Neural-network predictions for materials that may not exist

[ML-r2SCAN+U] RbU2(PO4)3 (R-3c): enthalpy of formation = -3.0 eV per atom
[ML-HSE06] BiScO4 (Cmmm), interstitial H (remark: further charges may be stable): transition level ε(+1/0) measured from the VBM = 1.7 eV
[ML-r2SCAN+rVV10] amorphous Nb56Ti18Te16Si10 oxide (remark: a learned potential made the glass): modulus of elasticity = 70 GPa
[ML-r2SCAN] SrSi3 on amorphous ZrO2 (remark: a learned potential made the glass): unrelaxed work of adhesion = 1.8 J/m^2
[ML-r2SCAN+rVV10] Sr4GeP4 (P-1): mh = 1.1 m_0
[ML-r2SCAN+rVV10] KOsONCl5 (P-1): K0 = 15 GPa
[ML-r2SCAN] Lu3Zr in contact with zirconia (remark: a learned potential made the glass; this method failed a lab check): effective work function = 3.6 eV
[ML-r2SCAN] Ba7Mg2Mo6O27 (P2_1/c): optical dielectric constant calculated with r2SCAN = 3.7
[ML-r2SCAN] MgHf3Ti2N6 (C2/m): predicted electronic band gap = 0.0 eV
[ML-r2SCAN] amorphous As47Ge17La24P12 (remark: a learned potential made the glass): low-frequency dielectric constant = 22
[ML-r2SCAN] AlSi3 on amorphous ZrO2 (remark: a learned potential made the glass): unrelaxed work of adhesion = 2.4 J/m^2
[ML-r2SCAN] LiMgSc3V2N6 (R3m), (11-20) surface plane: vacuum work function = 3.0 eV
[ML-HSE06] Fr2NaAlF6 (R-3m): ε_inf = 2.2
[ML-r2SCAN] Th5Ta2V2B6 (P41212), (110) surface: sulfur adsorption energy calculated with the r²SCAN functional = -3.7 eV
[ML-RPBE] Sr3LaO4 (P4/mmm), (102) surface: O adsorption energy (RPBE) = -1.4 eV
[an ML model of a dielectric-dependent hybrid+SOC] KTa0.75Nb0.25O3/SrSnO3 on PbHfO3(001) (remark: this method failed a lab check): ΔEv (KTa0.75Nb0.25O3 relative to SrSnO3) = 0.7 eV
[ML-r2SCAN+rVV10] Co2FeAl(111) deposited on CuScS2(11-20) (remark: this method failed a lab check): work of separation = 2.3 J/m^2
[ML-r2SCAN] SrFeTi4 (Pmma): modulus of rigidity (G) = 30 GPa
[ML-r2SCAN] FeRh6Sn (P4/mmm), (001) surface plane: surface energy per unit area = 1.9 J/m^2
[ML-r2SCAN+rVV10] amorphous Sb19Ge12Ba69 (remark: a learned potential made the glass): modulus of elasticity = 22 GPa
[ML-r2SCAN] YSi on Ge(001): interface energy E_int = 0.0 J/m^2
[ML-r2SCAN] TbMn6In6 (P6/mmm): K0 = 66 GPa
[ML-r2SCAN] PdFe8 (I4/mmm), neutral Pd vacancy, Pd-rich: formation energy = 2.0 eV
[ML-r2SCANh] MgMoO4 (C2): total (electronic + ionic) dielectric constant = 7